A fitted model's guesses for real and hypothetical materials.

With ML-r2SCAN, we obtain for the (001) surface of Zr$_4$Ti$_8$Cu$_3$N$_6$ [Cmcm] a surface energy σ of 2.1 J m-2. Calculations on crystalline Mo3Ir on amorphous ZrO2 with ML-r2SCAN (remark: a learned potential made the glass; this method failed a lab check) yield an effective work function of 4.1 eV. Calculations on KPdSb$_2$ [Cmcm] with ML-r2SCAN+rVV10 yield a predicted VBM–CBM gap of 0.0 eV. With ML-r2SCAN+rVV10 with HSE06 band edges, we obtain for a film of CuPd(110) on Sr-ended SrSnO$_3$(010) an n-type Schottky barrier height of 0.9 eV. With ML-r2SCAN+rVV10 with HSE06 band edges, we obtain for Te$_{\mathrm{As}}$ in BaMg$_2$As$_2$ [P$\bar{3}$m1] (optimal growth conditions for forming the defect) (remark: further charges may be stable) a formation energy with the Fermi level at midgap of -0.1 eV. With ML-r2SCAN, we obtain for the (001) surface of YMoN [P4/nmm] an E$_{ads}$(H) from r2SCAN of 0.0 eV. Calculations on Mg3HfCaP6N14 [P-1] with ML-HSE06 yield an ε$_∞$ of 4.3. Calculations on amorphous Te51Nb42Ni7 oxide with ML-r2SCAN with HSE06's shift (remark: a learned potential made the glass; this method failed a lab check) yield a predicted optical band gap (Tauc) of 3.7 eV. With ML-r2SCAN, we obtain for ScCoSi2O7 [P4/m] (remark: without LO-TO splitting) a highest Γ-point phonon frequency of 1088 cm⁻¹. With ML-r2SCAN, we obtain for a neutral Au vacancy in Zr4C2BiAu [P-6m2] (Au-rich) a defect formation energy of 1.4 eV. Calculations on the Ba$_x$Sr$_{1-x}$HfO$_3$ (x = 0.5)/SrHfO$_3$ heterojunction (substrate: Sr$_{0.5}$Pb$_{0.5}$Sn$_{0.25}$Ti$_{0.75}$O$_3$(001)) with an ML model of a dielectric-dependent hybrid+SOC (remark: this method failed a lab check) yield a valence band offset ΔE$_v$ (positive if lower in SrHfO$_3$) of 0.1 eV. Calculations on the (01$\bar{1}$1) surface of La$_3$Mg$_2$Al$_7$ [P3m1] with ML-r2SCAN yield a surface energy σ of 1.1 J m-2. With ML-r2SCAN, we obtain for Mg$_7$Pd$_2$Zn [P3m1] a compression modulus of 58 GPa. Calculations on PbNb$_2$O$_6$ [C2/m] with ML-HSE06 yield an ε$_∞$ of 4.7. Calculations on SbRu$_8$Zr$_7$O$_{32}$ [P1] with ML-HSE06 yield a predicted VBM–CBM gap of 1.3 eV. With ML-r2SCAN+rVV10, we obtain for the HfSiS/ML h-BN contact an unrelaxed work of adhesion of 0.3 J m-2. Calculations on the (0001) surface of RaCa$_2$V$_2$O$_8$ [R$\bar{3}$] (from the bulk band edges) with ML-r2SCAN yield an ionization potential (IP) of 5.4 eV. With ML-r2SCAN, we obtain for Hf$_2$O(AsO$_4$)$_2$ [P$\bar{1}$] an ε$_∞$ of 3.3. With ML-r2SCAN+rVV10 with HSE06 band edges, we obtain for a film of Pb(001) on AlF$_3$(11$\bar{2}$0) an n-type Schottky barrier height of 1.2 eV. Calculations on Ba$_2$Ir$_7$O$_{16}$ [R$\bar{3}$] with ML-DD-r2SCANH with spin-orbit coupling yield a predicted VBM–CBM gap of 0.7 eV. With ML-r2SCAN, we obtain for the 6H-SiC(0001)/NbPd$_3$ interface an interface energy E$_{int}$ of 1.3 J m-2. Calculations on EuCo3 [P63/mmc] with ML-r2SCAN yield a shear modulus of 32 GPa. With ML-r2SCAN, we obtain for Co$_5$As$_4$ [I4/m] a resistivity ρ at 300 K of 36 micro-ohm cm. With ML-r2SCAN, we obtain for amorphous SiO2/HfO2 with an oxide layer of 75% Ho and 25% Ta (remark: a learned potential made the glass; this method failed a lab check; the HfO2 is largely crystalline) a V$_t$ shift of -0.23 V.